{"compound": "ordered In₀.₂₅Ga₀.₇₅N", "space_group": "C2", "method": "ML-r²SCAN", "ion-clamped dielectric constant (r²SCAN)": 6.12}
{"compound": "BiSr₂BP₄O₆F₂", "space_group": "P1̄", "method": "ML-r²SCAN", "clamped-ion dielectric permittivity ε(∞)": 4.22}
{"compound": "C₄H₄O₆Pb", "space_group": "P2₁2₁2₁", "method": "ML-HSE06", "clamped-ion dielectric permittivity ε(∞)": 2.99}
{"compound": "PdLaRbO₃", "space_group": "C2/m", "method": "ML-HSE06", "clamped-ion dielectric permittivity ε(∞)": 4.36}
{"compound": "Mn₅MgBa₆Te₉Se₃", "space_group": "P2₁", "method": "ML-HSE06", "clamped-ion dielectric permittivity ε(∞)": 5.97}
{"compound": "ordered Ba₀.₅Sr₀.₅CoRuO₅", "space_group": "P1", "method": "ML-r2SCAN+U and HSE06", "clamped-ion dielectric permittivity ε(∞)": 6.55}
{"compound": "Ba₂CaSi₄Fe₂O₁₄", "space_group": "I4̄2m", "method": "ML-r²SCAN", "clamped-ion dielectric permittivity ε(∞)": 3.05}
{"compound": "K2Ba2Am2Nb2GeO14", "space_group": "P-1", "method": "ML-r²SCAN", "ion-clamped dielectric constant (r²SCAN)": 4.65}
{"compound": "WTm₂SnO₈", "space_group": "Cmmm", "method": "ML-r2SCAN+U and HSE06", "clamped-ion dielectric permittivity ε(∞)": 4.24}
{"compound": "CrY₃Ge₃N₈", "space_group": "C222₁", "method": "ML-r²SCAN", "clamped-ion dielectric permittivity ε(∞)": 6.84}
{"compound": "NiCaO₂", "space_group": "R3̄m", "method": "ML-r²SCAN", "ion-clamped dielectric constant (r²SCAN)": 4.46}
{"compound": "ZrPbO₃", "space_group": "Pnma", "method": "ML-r²SCAN", "ion-clamped dielectric constant (r²SCAN)": 5.81}
{"compound": "I-WCu₂Se₄", "method": "ML-HSE06", "clamped-ion dielectric permittivity ε(∞)": 6.80}
{"compound": "GaAs₂", "space_group": "P2₁/c", "method": "ML-r²SCAN", "clamped-ion dielectric permittivity ε(∞)": 12.1}
{"compound": "Na₂Ni₃P₄O₁₄", "space_group": "P1̄", "method": "ML-r²SCAN", "clamped-ion dielectric permittivity ε(∞)": 2.94}
{"compound": "Fe₃P₂O₈", "space_group": "P2₁/c", "method": "ML-HSE06", "clamped-ion dielectric permittivity ε(∞)": 3.01}